Estimates only: a machine-learned model predicted what each named method would give, and no value below is a calculation or measurement. Some random noise has been added.

When the Ti-on-Ge substitution and Au substituting for Ge side by side in Ge (Fd-3m) is treated with ML-HSE06, the pair binding energy (neutral charge states, negative if unbound) is 0.8 eV.
For a system consisting of a complex of a single Si vacancy and a single Re atom replacing Ge at nearest-neighbour separation in SiGe, ordered as zinc blende (the real alloy is random), the ML-HSE06 pair dissociation energy (energy needed to split the neutral pair into isolated neutral defects) is about 2.04 eV.
With exchange and correlation described by ML-HSE06, the total association energy (energy released when the vacancy and all dopants come together, all species neutral) for the InBi2V cluster in Si (Fd-3m) is 5.31 eV.
Entry for an extra Pt atom between lattice sites added to a vacancy whose nearest neighbours include four Al in germanium (remark: all defects neutral): ML-HSE06 incremental interstitial binding energy = 4.4 eV.
Applied to one vanadium atom in an interstitial position trapped by a monovacancy with two P substituted in its first shell in silicon, ML-HSE06 gives the interstitial trapping energy (energy before capture minus energy after, neutral charge states throughout) as 2.73 eV.
According to ML-HSE06, the total association energy (energy released when the vacancy and all dopants come together, all species neutral) for a vacant site bordered by one In and one Si in substitutional positions in Ge equals 1.1 eV.
